# Machine-learning estimates for possibly hypothetical materials (not simulated directly)

At the ML-r2SCAN+rVV10 level, Th₈H₂₀N₁₄Ni (No. 2) shows a K0 of 63 GPa.
According to ML-r2SCAN, the GaRu/a-SiO₂ interface (remark: a learned potential made the glass) has an unrelaxed work of separation of 0.17 J/m^2.
At the ML-r2SCAN+rVV10 level, amorphous Ti53La40Ge7 oxide (remark: a learned potential made the glass) shows a tensile modulus of 97 GPa.
According to ML-r2SCAN, HoAl8Si4Ge2Ir2 (P21/c) has a bulk resistivity at room temperature of 45.4 uOhm cm.
At the ML-PBEsol level, the (001) surface of AuPt₉As₂Te₆ (No. 1) shows a surface formation energy of 0.45 J/m^2.
According to an ML model of the study of adsorption in HSE06+D4 (starting from r2SCAN's structures), the (0001) surface of Tb₂Bi₃Se₂ (No. 166) has a HSE06-D4 Ead of H of 0.27 eV.
According to ML-r2SCAN, the Ti₃Sb/a-HfO₂ interface, with 2 O/nm² at the interface (remark: a learned potential made the glass) has an unrelaxed work of separation of 3.17 J/m^2.
According to ML-RPBE, the (112) surface of Mn₂Co₂Lu (No. 129) has a RPBE ΔE_ads(*H) of -0.72 eV.
At the ML-RPBE level, the (100) surface of Ir₅TiMg₂B₂ (No. 127) shows a RPBE ΔE_ads(*O) of -0.76 eV.
At the ML-r2SCAN+rVV10 level, the (121) surface of PbAgSbTe₃ (No. 44) shows a work function Φ of 4.56 eV.
According to ML-r2SCAN+rVV10, the (11-1) surface of Ag₂Cd₃ScCs₃Te₉ (No. 8) has a work function Φ of 4.53 eV.
At the ML-r2SCAN+rVV10 level, AuSn₄(010)/GaP(110) (remark: this method failed a lab check) shows an ideal work of separation of 0.80 J/m^2.